# ML estimates (not simulated directly)

| Crystal | Space group | Case | Theory | Result |
|---|---|---|---|---|
| Y7Ir2Te2 | Imm2 | (141) surface | ML-r2SCAN meta-GGA | adsorption energy of O by r2SCAN -3.53 eV |
| Co<sub>4</sub>Sn<sub>3</sub>Te<sub>5</sub> | Pca2<sub>1</sub> | (010) surface | ML-r2SCAN meta-GGA | adsorption energy of S by r2SCAN -0.31 eV |
| Li<sub>2</sub>NiSnO<sub>4</sub> | P2/m | (001) surface | ML-RPBE | adsorption energy of H by RPBE 0.74 eV |
| Fe<sub>11</sub>Ge<sub>5</sub> | Pm-3m | (210) surface | ML-r2SCAN meta-GGA | adsorption energy of H by r2SCAN -0.74 eV |
| BaZn<sub>5</sub>O<sub>6</sub> | P-1 | (1-10) surface | ML-r2SCAN meta-GGA | adsorption energy of S by r2SCAN 0.39 eV |
| CuTiNH | P4/mmm | (312) surface | ML-RPBE | adsorption energy of OH by RPBE -0.75 eV |
| Ce<sub>3</sub>Ni<sub>4</sub>Si<sub>4</sub> | Immm | (114) surface | ML-RPBE | adsorption energy of H by RPBE -0.62 eV |
| Mg14CuGa | P-6m2 | (0001) surface | ML-RPBE | adsorption energy of H by RPBE -0.05 eV |
| ScHf<sub>2</sub>Ba<sub>3</sub> | Imm2 | (001) surface | ML-RPBE | adsorption energy of CO by RPBE -1.54 eV |
| YScMgAl | F-43m | (110) surface | ML-RPBE | adsorption energy of C by RPBE 1.36 eV |
| Ti<sub>3</sub>NbCo<sub>2</sub> | Cmmm | (010) surface | an ML model of the study of adsorption in HSE06 (starting from r2SCAN's structures) | adsorption energy of CO by HSE06 -3.17 eV |
| Ir4InZn3 | P4/mmm | (001) surface | ML-BEEF-vdW, on RPBE's structures | adsorption energy of OH by BEEF-vdW 0.09 eV |
| USi<sub>3</sub> | Pm-3m | (100) surface | an ML model of the study of adsorption in HSE06+D4 (starting from r2SCAN's structures) | adsorption energy of S by HSE06+D4 -2.01 eV |
| MoCr<sub>3</sub>B<sub>4</sub> | Imm2 | (001) surface | ML-r2SCAN meta-GGA | adsorption energy of O by r2SCAN -1.39 eV |
| Ni2CrCd3 | P63/mmc | (0001) surface | ML-RPBE | adsorption energy of O by RPBE 0.19 eV |
| BaAu6Sb2 | P4/mmm | (110) surface | ML-r2SCAN meta-GGA | adsorption energy of NH3 by r2SCAN -0.80 eV |